O14 P4 Sr1 V2 (P-1) was studied in ML-r2SCAN+U and HSE06, where its highest polar LO phonon frequency equals 1289 cm^-1.

Within ML-r2SCAN+rVV10, Bi1 Sb1 Se3 (I4/mmm) is found to have a mass per unit volume of 6.62 g/cm3.

Within ML-r2SCAN, C5 Pt3 Sr4 (C2/m) is found to have a minimum Drude plasma frequency over polarization directions of 0.69 eV.

Within ML-r2SCAN, Pd5 Pt2 V1 (Pbam) is found to have a resistivity–mean free path product (ρλ) of 11.7 ×10⁻¹⁶ Ω m².

Within ML-r2SCAN, C6 Si7 (P321) is found to have a r²SCAN bandgap excluding SOC of 1.29 eV.

Within ML-r2SCAN, AgRu(SO4)2 (P2/c) is found to have an estimated band gap including spin-orbit coupling of 0.66 eV.

Within ML-r2SCAN+SOC, Cu2 S1 Si1 Te3 Zn1 (Cm) is found to have a r2SCAN E_g w/ SOC of 0.47 eV.

Within ML-r2SCAN+rVV10, amorphous Sn61Si39 oxide (remark: a learned potential made the glass) is found to have an average coordination number of the cations of 5.00.